Learned estimates of DFT results for real and hypothetical materials.

Formula, Space group, System, Functional, Remark, Result
O₈W₂Zr, C2/c, (010) surface plane, ML-DFT (r2SCAN), -, filled surface states above valence top 0.209 eV
CoPrS₈Sb₂, I4₁md, -, ML-r2SCAN+U and HSE06, -, largest clamped film e31f 0.268 C/m²
CuZn(110) in contact with Ru-terminated RuSi(111), -, -, ML-r2SCAN+rVV10, this method failed a lab check, work of adhesion (at most twice the metal's surface energy) 2.94 J/m²
In0.125Ga0.875P/Si on GaP0.5Sb0.5(001), -, -, ML-HSE06+SOC, -, estimated first layer's gap 1.27 eV
Bi₁₇GdSb₆Se₃₆, Pm, -, ML-r2SCAN+rVV10, -, net moment 0.128 μB per atom
O₅RuSr, P2₁/c, -, ML-r2SCAN+rVV10, -, volume 13.9 Å³ per atom
Sr3Zn4In2Ga2, P-3m1, -, ML-DFT (r2SCAN), -, resistivity times mean free path along worst axis 43.7 ×10⁻¹⁶ Ω m²
BaRhZn₃, I4mm, -, ML-DFT (r2SCAN), -, isochoric specific heat at 298 K 0.277 J/(g K)